copper magnesium gallium telluride (CuMg$_{2}$GaTe$_{4}$) (Pc), (010) surface
functional: ML-DFT (r2SCAN)
ionization potential (IP): 5.27 eV

Ca2Gd2O5 (Ima2), (010) surface
functional: ML-DFT (r2SCAN)
ionization potential (IP): 5.21 eV

(001) C$_{21}$H$_{17}$AsO surface (P2$_{1}$)
functional: ML-DFT (r2SCAN)
ionization potential (IP): 5.19 eV

lanthanum tungsten oxide (La$_{2}$W$_{2}$O$_{9}$) (P2$_{1}$/c), (100) surface
functional: ML-DFT (r2SCAN)
ionization potential (IP): 6.87 eV

sodium actinium sulfide (NaAcS$_{2}$) (I4$_{1}$/amd), (103) surface
functional: ML-r²SCAN+rVV10
ionization potential (IP): 4.74 eV

KLi2S3 (P21/c), (001) surface
functional: ML-DFT (r2SCAN)
ionization potential (IP): 3.43 eV

lithium barium gadolinium sulfide (LiBaGdS$_{3}$) (Cmcm), (112) surface
functional: ML-r²SCAN+rVV10
ionization potential (IP): 4.94 eV

AlHCl2 (I4/mcm), (112) surface
functional: ML-DFT (r2SCAN)
ionization potential (IP): 7.69 eV

silver lead iodide (AgPbI$_{3}$) (Cmc2$_{1}$), (110) surface
functional: ML-r²SCAN+rVV10
ionization potential (IP): 6.20 eV

(102) MgB$_{2}$C$_{2}$ surface (Pbcm)
functional: ML-DFT (r2SCAN)
ionization potential (IP): 4.07 eV

LaAcO$_{2}$(O$_{2}$) (Cm), (112) surface
functional: ML-DFT (r2SCAN)
ionization potential (IP): 4.78 eV

rhodium hafnium fluoride (RhHfF$_{7}$) (Pnma), (110) surface
functional: ML-DFT (r2SCAN)
ionization potential (IP): 8.02 eV

(11-20) B$_{2}$SbP surface (R3m)
functional: ML-r²SCAN+rVV10
ionization potential (IP): 5.00 eV

strontium lanthanum aluminum oxide (SrLaAlO$_{4}$) (P2$_{1}$2$_{1}$2$_{1}$), (011) surface
functional: ML-DFT (r2SCAN)
ionization potential (IP): 4.81 eV

rubidium cerium mercury oxide (RbCeHgO$_{3}$) (Cmmm), (011) surface
functional: ML-r²SCAN+U
ionization potential (IP): 3.63 eV

(10-10) AgPb$_{3}$CS$_{4}$I$_{3}$ surface (P6$_{3}$)
functional: ML-DFT (r2SCAN)
ionization potential (IP): 5.75 eV

bismuth vanadium oxide (BiVO$_{4}$) (Cmce), (401) surface
functional: ML-r²SCAN+rVV10
ionization potential (IP): 7.41 eV

calcium zinc oxide (Ca$_{4}$ZnO$_{5}$) (P3m1), (11-20) surface
functional: ML-DFT (r2SCAN)
ionization potential (IP): 3.94 eV

lanthanum copper oxide (La$_{4}$Cu$_{4}$O$_{9}$) (Cm), (010) surface
functional: ML-DFT (r2SCAN)
ionization potential (IP): 4.16 eV

K4CdO3 (Cc), (011) surface
functional: ML-r²SCAN+rVV10
ionization potential (IP): 2.24 eV

Hg8Ca7NiO16 (C2/m), (120) surface
functional: ML-DFT (r2SCAN)
ionization potential (IP): 4.53 eV

rubidium manganese telluride (Rb$_{6}$MnTe$_{4}$) (P6$_{3}$mc), (10-10) surface
functional: ML-r²SCAN+rVV10
ionization potential (IP): 2.71 eV

beryllium niobium titanium oxide (BeNb$_{2}$TiO$_{8}$) (I-4m2), (100) surface
functional: ML-DFT (r2SCAN)
ionization potential (IP): 7.63 eV

GdVO4 (R3m), (0001) surface
functional: ML-DFT (r2SCAN)
ionization potential (IP): 7.02 eV

platinum sulfide (PtS) (P4$_{2}$/m), (121) surface
functional: ML-r²SCAN+rVV10
ionization potential (IP): 5.68 eV

(-211) C$_{9}$H$_{7}$ClN$_{2}$O$_{2}$ surface (P-1)
functional: ML-DFT (r2SCAN)
ionization potential (IP): 5.75 eV

tin sulfide (SnS) (Pnma), (100) surface
functional: ML-DFT (r2SCAN)
ionization potential (IP): 4.73 eV

magnesium mercury oxide (Mg$_{2}$HgO$_{3}$) (P2$_{1}$), (100) surface
functional: ML-DFT (r2SCAN)
ionization potential (IP): 5.92 eV

lithium lead gallium oxide (LiPbGaO$_{4}$) (Imma), (110) surface
functional: ML-DFT (r2SCAN)
ionization potential (IP): 6.50 eV

(100) Ag$_{4}$(CrO$_{4}$)Se surface (P2$_{1}$3)
functional: ML-DFT (r2SCAN)
ionization potential (IP): 6.03 eV

(001) La$_{2}$AlZn$_{2}$CrSe$_{4}$S$_{4}$ surface (Imma)
functional: ML-DFT (r2SCAN)
ionization potential (IP): 5.84 eV

(1-20) Ra$_{10}$Y$_{3}$ScSi$_{4}$N$_{16}$ surface (P-1)
functional: ML-DFT (r2SCAN)
ionization potential (IP): 1.77 eV